Estimates, from a fitted model

Columns: ML-estimated band gap energy [eV]; ML-estimated thermal conductivity [W m⁻¹ K⁻¹]
BaTa3AgO9: 3.4 1.5
Rb2NiC2: 2.1 2.2
Cd0.7Cu0.3SnO3: 2.6 4.8
Ti0.95Ge0.05TlS2: 1.1 1.3
Ta0.4S0.6Ir0.5O1.5: 1.8 8
Pr2B2P2S11: 3.1 1.4
Cu2Ga0.19Ge0.81Se3: 1.1 1.7
MgNaP: 1.9 4.5
Mg2SnSe4: 1.8 1.3
Hg3AsO4I: 2.6 0.9
Na2Ag2GeTe3O5: 2.0 0.9
Cu1.7STl0.1: 1.5 0.72
Yb3In3Bi2S12 [Ia-3d, no. 230]: 1.4 1.0
RuSO: 1.5 13
Li0.4Zn0.6Ge1.2Ga0.8N3: 3.3 11
Cu0.78In0.2Ga0.8Se2: 1.5 2.8